# ML estimates for known or invented materials (not calculations)

Formula & Theory & Result \\
\hline
cubic Cs$_{2}$SnCl$_{6}$(100) covered by orthorhombic CaCl$_{2}$(010) & ML-r²SCAN+rVV10 with HSE06 band edges & valence band offset of CaCl$_{2}$ with respect to Cs$_{2}$SnCl$_{6}$ -0.6 eV \\
cubic MgAl$_{2}$O$_{4}$(111) covered by orthorhombic Si$_{2}$N$_{2}$O(100) & ML-r²SCAN+rVV10 with HSE06 band edges & valence band offset of Si$_{2}$N$_{2}$O with respect to MgAl$_{2}$O$_{4}$ -0.3 eV \\